# Values estimated by a neural network for materials that may not exist (not first-principles results)

With ML-r2SCAN meta-GGA, we obtain for La2Pd4Sn3 (No. 64) (remark: without LO-TO splitting) a highest zone-center phonon of 183 cm⁻¹.